the BaSn0.5Ge0.5O3/lanthanum scandate heterojunction, (001) orientation, at the in-plane lattice constant of NdScO3 was studied in an ML model of a dielectric-dependent hybrid + spin-orbit coupling (remark: this method failed a lab check), where its Ev(BaSn0.5Ge0.5O3) - Ev(LaScO3) equals -0.25 eV. Within an ML model of a dielectric-dependent hybrid + spin-orbit coupling, the strontium titanate/La0.5Bi0.5ScO3 heterojunction, (001) orientation, at the in-plane lattice constant of BiYO3 (remark: this method failed a lab check) is found to have an Ev(SrTiO3) - Ev(La0.5Bi0.5ScO3) of -0.06 eV. the β-AlIn0.25Ga0.75O3/β-Al0.25In0.25Ga1.5O3 heterojunction, (010) orientation, at the in-plane lattice constant of β-Al0.5In0.25Ga1.25O3 was studied in an ML model of a dielectric-dependent hybrid + spin-orbit coupling (remark: this method failed a lab check), where its Ev(β-AlIn0.25Ga0.75O3) - Ev(β-Al0.25In0.25Ga1.5O3) equals -0.10 eV. the La0.5Y0.5ScO3/BiYO3 heterojunction, (001) orientation, at the in-plane lattice constant of BiGaO3 was studied in an ML model of a dielectric-dependent hybrid + spin-orbit coupling (remark: this method failed a lab check), where its Ev(La0.5Y0.5ScO3) - Ev(BiYO3) equals -1.11 eV. Within an ML model of a dielectric-dependent hybrid + spin-orbit coupling, the NaTa0.25Sb0.75O3/Y0.5Bi0.5Al0.25Sc0.75O3 heterojunction, (001) orientation, at the in-plane lattice constant of KNbO3 (remark: this method failed a lab check) is found to have an Ev(NaTa0.25Sb0.75O3) - Ev(Y0.5Bi0.5Al0.25Sc0.75O3) of -1.45 eV. Within an ML model of a dielectric-dependent hybrid + spin-orbit coupling, β-Al1.5In0.5O3/β-Al0.75Ga1.25O3 on β-Al0.75In0.5Ga0.75O3(−201) (remark: this method failed a lab check) is found to have an Ev(β-Al1.5In0.5O3) - Ev(β-Al0.75Ga1.25O3) of -0.07 eV. Within an ML model of a dielectric-dependent hybrid + spin-orbit coupling, the β-Al0.5In0.5GaO3/β-(In0.125Ga0.875)2O3 heterojunction, (001) orientation, at the in-plane lattice constant of β-Al0.5Ga1.5O3 (remark: this method failed a lab check) is found to have an Ev(β-Al0.5In0.5GaO3) - Ev(β-In0.25Ga1.75O3) of 0.23 eV. the Ca0.5Pb0.5HfO3/PbHf0.5Ge0.5O3 heterojunction, (001) orientation, at the in-plane lattice constant of KTaO3 was studied in an ML model of a dielectric-dependent hybrid + spin-orbit coupling (remark: this method failed a lab check), where its Ev(Ca0.5Pb0.5HfO3) - Ev(PbHf0.5Ge0.5O3) equals 0.37 eV. Within an ML model of a dielectric-dependent hybrid + spin-orbit coupling, NaSbO3/NaNb0.75Sb0.25O3 on NdScO3(001) (remark: this method failed a lab check) is found to have an Ev(NaSbO3) - Ev(NaNb0.75Sb0.25O3) of -0.38 eV. SrHfO3/SrGeO3 on CaZr0.75Ti0.25O3(001) was studied in an ML model of a dielectric-dependent hybrid + spin-orbit coupling (remark: this method failed a lab check), where its Ev(SrHfO3) - Ev(SrGeO3) equals -0.49 eV. Ba0.5Sr0.5TiO3/LaScO3 on LaGaO3(001) was studied in an ML model of a dielectric-dependent hybrid + spin-orbit coupling (remark: this method failed a lab check), where its Ev(Ba0.5Sr0.5TiO3) - Ev(LaScO3) equals 0.20 eV. KNbO3/PbZr0.5Sn0.5O3 on SrZr0.5Hf0.5O3(001) was studied in an ML model of a dielectric-dependent hybrid + spin-orbit coupling (remark: this method failed a lab check), where its Ev(KNbO3) - Ev(PbZr0.5Sn0.5O3) equals -0.33 eV.